{"compound": "CaSc2O4", "space_group": "I-4m2", "method": "ML-r²SCANh", "static k value": 22}
{"compound": "CaSnSe3O12", "space_group": "C2/m", "method": "ML-r2SCAN meta-GGA", "static k value": 7}
{"compound": "Cu2GaInTe4", "space_group": "I-42d", "method": "ML-r²SCAN and r²SCAN+rVV10", "static k value": 14}
{"compound": "Mn2Na3Cs9S8", "space_group": "F-43m", "method": "ML-r²SCAN+rVV10 and HSE06", "static k value": 8}
{"compound": "Mg2Si2As3P", "space_group": "C2", "method": "ML-r²SCANh", "static k value": 10}
{"compound": "Rb2CoS2", "space_group": "P42212", "method": "ML-r²SCAN+rVV10 and HSE06", "static k value": 7}
{"compound": "SnMn2ZnO6", "space_group": "R3", "method": "ML-r²SCAN, with HSE06's ε∞", "static k value": 17}
{"compound": "HfCuO3", "space_group": "R-3", "method": "ML-r²SCAN and HSE06", "static k value": 14}
{"compound": "FeLi2SiO4", "space_group": "P2_1/c", "method": "ML-r²SCAN+U, with HSE06's ε∞", "static k value": 7}
{"compound": "SrHo2MgO5", "space_group": "Pnma", "method": "ML-r2SCAN meta-GGA", "static k value": 18}
{"compound": "Cu2Si3As2O12", "space_group": "P2_1/c", "method": "ML-HSE06 hybrid DFT", "static k value": 5.6}
{"compound": "Si4ON4H2", "space_group": "Cmc21", "method": "ML-r2SCAN meta-GGA", "static k value": 5.1}
{"compound": "Cu2Zn4GeO7", "space_group": "C2/c", "method": "ML-r²SCAN, with HSE06's ε∞", "static k value": 9}
{"compound": "BAlO3", "space_group": "Imma", "method": "ML-r2SCAN meta-GGA", "static k value": 8}
{"compound": "Sn2MgSr2O7", "space_group": "P-42_1m", "method": "ML-r2SCAN meta-GGA", "static k value": 13}
{"compound": "TiV5O12", "space_group": "P1", "method": "ML-r²SCAN+U and HSE06", "static k value": 18}